README: all listed values are machine-learned estimates of what the stated method would give and should not be cited as calculations or measurements. Some random noise has been added.

For a system consisting of Ga(010)/bixbyite-type Y2O3(110) with an amount of B equivalent to 3/4 ML between film and substrate (remark: not checked against measurements), the estimated r2SCAN work of adhesion (energy per area to part the interface into relaxed surfaces, leaving the impurity where the energy is lower) is about 0.9 J/m².
This section concerns a defect pair in Al2O3 (C2/m) with a single In atom replacing Al next to the vanadium-on-Al substitution (remark: all defects neutral), whose pairwise binding energy in estimated HSE06 is 1.1 eV.
The relaxed film-substrate work of separation for the Pt(111)/SiO2(101) (α-cristobalite structure) interface with 7.3 atoms of Cr per square nanometre (remark: this method failed a lab check: a work of adhesion's change between two substrates), according to estimated r2SCAN+rVV10, is 0.95 J/m2.
Note on S at a site normally held by P and Cu at a site normally held by Ga side by side in zinc-blende GaP: pair binding energy (energy of the isolated neutral defects minus that of the neutral pair) with estimated HSE06 is about 2.08 eV.
The binding energy (neutral pair relative to its separate neutral parts, positive if bound) for a defect pair in Ge with one C atom in an interstitial position next to Fe occupying one Ge site, according to estimated HSE06, is 2.5 eV.
